Estimates from a network trained on simulations for real and hypothetical materials (not simulated directly).

ML-r2SCAN+rVV10 predicts that non-crystalline Se64Sb30P6 (remark: a learned potential made the glass) has an E_form of -0.13 eV/atom.
ML-r2SCAN+rVV10 predicts that non-crystalline C0.82H0.18 (2.649 g/cm3) (remark: a learned potential made the glass) has an E_form of 0.46 eV/atom.
ML-r2SCAN+rVV10 predicts that amorphous Al59Ta33Zr8 oxide (remark: a learned potential made the glass) has an E_form of -3.18 eV/atom.
ML-r2SCAN+rVV10 gives non-crystalline La42C34H12N12 (2.580 g/cm3) (remark: a learned potential made the glass) an E_form of -0.50 eV/atom.
ML-r2SCAN+rVV10 gives non-crystalline Sb63Te30Se7 (remark: a learned potential made the glass) an E_form of 0.04 eV/atom.
ML-r2SCAN+rVV10 gives non-crystalline Si60N36O4 (2.504 g/cm3) (remark: a learned potential made the glass) an E_form of -0.70 eV/atom.
ML-r2SCAN+rVV10 predicts that non-crystalline B60N23Si14O3 (2.915 g/cm3) (remark: a learned potential made the glass) has an E_form of -0.30 eV/atom.
ML-DFT-r2SCAN gives a-Fe95Ta5 (remark: a learned potential made the glass) an E_form of 0.12 eV/atom.
ML-r2SCAN+rVV10 gives amorphous Zn53In26Ga11Sn10 oxide (remark: a learned potential made the glass) an E_form of -1.69 eV/atom.
ML-r2SCAN+rVV10 gives non-crystalline Te91As7Sb2 (remark: a learned potential made the glass) an E_form of 0.13 eV/atom.
ML-r2SCAN+rVV10 gives amorphous Hf64Ti36 oxide (remark: a learned potential made the glass) an E_form of -3.59 eV/atom.
ML-DFT-r2SCAN gives a-Ti61W31Co8 (remark: a learned potential made the glass) an E_form of 0.13 eV/atom.
ML-r2SCAN+rVV10 gives non-crystalline Hf0.45Ba0.27La0.24Al0.04O1.28N0.21 (remark: a learned potential made the glass) an E_form of -3.27 eV/atom.
ML-r2SCAN+rVV10 predicts that amorphous Ge67Si33 oxynitride with 45% N (remark: a learned potential made the glass) has an E_form of -1.35 eV/atom.
ML-r2SCAN+rVV10 gives non-crystalline Si55Te27Ge18 (remark: a learned potential made the glass) an E_form of 0.14 eV/atom.
ML-r2SCAN+rVV10 gives non-crystalline Se56La31Sb13 (remark: a learned potential made the glass) an E_form of -1.44 eV/atom.
ML-DFT-r2SCAN gives a-Fe72P17B11 (remark: a learned potential made the glass) an E_form of -0.09 eV/atom.
ML-r2SCAN+rVV10 predicts that non-crystalline Ta58Se29Cl13 (remark: a learned potential made the glass) has an E_form of -0.55 eV/atom.
ML-r2SCAN+rVV10 predicts that amorphous Ta83Mg17 oxide (remark: a learned potential made the glass) has an E_form of -3.04 eV/atom.
ML-r2SCAN+rVV10 predicts that non-crystalline HfO2-SiO2-Al2O3-ZrO2 (molar ratio 48.1:27.3:9.3:15.3) (remark: a learned potential made the glass) has an E_form of -3.43 eV/atom.
ML-r2SCAN+rVV10 gives amorphous Ag48In24Hf19Ta9 oxide (remark: a learned potential made the glass) an E_form of -2.00 eV/atom.
ML-r2SCAN+rVV10 predicts that amorphous N59Cu41 oxide (remark: a learned potential made the glass) has an E_form of -1.05 eV/atom.
ML-r2SCAN+rVV10 predicts that non-crystalline P2O5-doped SnO2 (6.4 mol% P2O5) (remark: a learned potential made the glass) has an E_form of -1.80 eV/atom.
ML-r2SCAN+rVV10 predicts that non-crystalline Al0.5Zr0.33Y0.09La0.08O0.73N0.62 (remark: a learned potential made the glass) has an E_form of -2.52 eV/atom.